Surrogate-model predictions

Within estimated r²SCAN+rVV10, Fm-3m Rh(100) on R-3m TlErS2(0001) (remark: this method failed a lab check: work of separation) is found to have a work of separation of 1.19 J/m².

Within estimated r²SCAN+rVV10, a face-centered cubic Pd(110)/rhombohedral RbHoS<sub>2</sub>(0001) stack (remark: this method failed a lab check: work of separation) is found to have a work of separation of 0.52 J/m².

Within estimated r²SCAN+rVV10, P63/mmc Re(10-10) on Cmce CoGe2(110) is found to have a work of separation of 4.37 J/m².

a cubic HfC(100)/monoclinic TaSb<sub>2</sub>(10-1) stack was studied in estimated r²SCAN+rVV10, where its work of separation equals 0.87 J/m².

a CsCl-type ErMg(111)/tetragonal CuAu(101) stack was studied in estimated r²SCAN+rVV10, where its work of separation equals 2.97 J/m².

Within estimated r²SCAN+rVV10, an orthorhombic RbO(001)/tetragonal CuGaS<sub>2</sub>(110) stack is found to have a work of separation of 0.31 J/m².

Within estimated r²SCAN+rVV10, Fm-3m LuS(100) on Fm-3m SrS(100) (remark: this method failed a lab check: work of separation) is found to have a work of separation of 0.45 J/m².

a ζ-Fe2N-type W<sub>2</sub>C(101)/rhombohedral RbLuS<sub>2</sub>(0001) stack was studied in estimated r²SCAN+rVV10 (remark: this method failed a lab check: work of separation), where its work of separation equals 0.42 J/m².